Surrogate-model predictions

monoclinic ZrO₂, Na in an interstitial position adjacent to a C-for-O substitution | ML-HSE | pairing energy (C_O⁶⁺ + Naᵢ⁺ ⇌ (C_O-Naᵢ)⁷⁺, isolated defects minus complex) -0.64 eV
o-HfO₂ in #29, Ta-for-Hf substitution adjacent to a Sc-for-Hf substitution | ML-estimated HSE | pairing energy (n-type limit, EF = Ec, isolated defects minus complex) -0.54 eV
GaN, native Ga interstitial adjacent to a Re-for-Ga substitution | estimated HSE (remark: shallow levels aren't counted) | charge-state transition level (+/2+) referenced to the VBM 2.13 eV
4H-SiC, Sb-for-C substitution adjacent to a Mg-for-Si substitution | ML-HSE | pairing energy (Mg_Si⁺ + Sb_C⁺ ⇌ (Mg_Si-Sb_C)²⁺, isolated defects minus complex) 1.75 eV
InGaZnO₄ in #10, Ti diffusing interstitially, ordered crystalline, +3 charge state | ML-predicted r²SCAN | migration barrier 1.34 eV
α-Al₂O₃, Cu in an interstitial position adjacent to Cu in an interstitial position | ML-estimated HSE | pairing energy (Cuᵢ⁻ + Cuᵢ⁻ ⇌ (Cuᵢ-Cuᵢ)²⁻, isolated defects minus complex) 0.74 eV